Machine-learning estimates for possibly hypothetical materials.

Formula & Symmetry & Method & Remark & Result \\
\hline
Ba$_{0.5}$Sr$_{0.5}$Sn$_{0.25}$Ge$_{0.75}$O$_3$/LaGa$_{0.25}$Sc$_{0.75}$O$_3$, pseudomorphic on PbHfO$_3$(001) & - & an ML model of a dielectric-dependent hybrid + SOC & this method failed a lab check & valence band offset (Ba$_{0.5}$Sr$_{0.5}$Sn$_{0.25}$Ge$_{0.75}$O$_3$ relative to LaGa$_{0.25}$Sc$_{0.75}$O$_3$) 0.11 eV \\
Cu$_2$TbLiAs$_2$ & P$\bar{3}$m1 & ML-r2SCAN & 4f levels left out & predicted energy gap 0.00 eV \\